{"compound": "K₃HS₂O₈", "space_group": "No. 15", "method": "ML-r2SCAN+rVV10", "modulus of rigidity [GPa]": 17.0}
{"compound": "Zn(OH)Cl", "space_group": "No. 155", "method": "ML-r²SCAN", "CBM effective mass [m_0]": 0.39}
{"compound": "VIr₃/CdTe (001)", "method": "ML-r2SCAN with HSE06 band edges", "remark": "this method failed a lab check", "ΦBn [eV]": 0.63}
{"compound": "Sr₃Ge₂PdRu₂", "space_group": "No. 71", "system": "(130) slab", "method": "ML-r²SCAN", "WF [eV]": 2.93}
{"compound": "S₃Lu₂P₄", "space_group": "No. 14", "system": "vacancy on the phosphorus sublattice", "method": "ML-HSE06", "remark": "further charges may be stable", "(+1/0) defect level above the top of the valence band [eV]": 1.18}
{"compound": "Sr₄Ca₂Zr₂₁O₄₈", "space_group": "No. 148", "system": "(0001) slab, from the bulk band edges", "method": "ML-r²SCAN", "IP [eV]": 6.45}
{"compound": "Sc₂Pt/β-Ga₂O₃ (001)", "method": "ML-r2SCAN with HSE06 band edges", "remark": "this method failed a lab check", "ΦBn [eV]": -0.12}
{"compound": "CoNb₂Te₄", "space_group": "No. 227", "method": "ML-r2SCAN+rVV10", "estimated bandgap energy [eV]": 0.00}
{"compound": "BaCuSi", "space_group": "No. 14", "system": "(100) slab", "method": "ML-r²SCAN", "r²SCAN ΔE_ads(N) [eV]": -0.70}
{"compound": "RbNb₃O₅F₆", "space_group": "No. 15", "method": "ML-r2SCANh", "static relative permittivity": 21.4}
{"compound": "Mg₂Re₄Nb₅", "space_group": "No. 12", "method": "ML-r2SCAN, from the Fermi surface", "average unscreened plasma frequency [eV]": 3.07}
{"compound": "cubic TaIr₃ (100)/orthorhombic SrSnO₃ (010)", "method": "ML-r2SCAN+rVV10 with HSE06 band edges", "remark": "this method failed a lab check", "ΦBn [eV]": 0.37}
{"compound": "amorphous Y70Nb30 oxide", "method": "ML-r2SCAN with HSE06's shift", "remark": "a learned potential made the glass; this method failed a lab check", "estimated Eg (Tauc) [eV]": 4.57}
{"compound": "Mg₄Se₃Te", "space_group": "No. 31", "system": "(010) slab, from the bulk band edges", "method": "ML-HSE06", "IP [eV]": 6.64}
{"compound": "hafnium germanate", "space_group": "No. 4", "system": "temperature: 300", "method": "ML-r²SCAN", "lattice contribution to the thermal conductivity at 300 K (directional average, single isotope per element, r2SCAN + BTE) [W/(m K)]": 9.2}
{"compound": "Pt₃Sn (111) on C (110) (diamond type)", "method": "ML-r2SCAN+rVV10 with HSE06 band edges", "ΦBn [eV]": 4.10}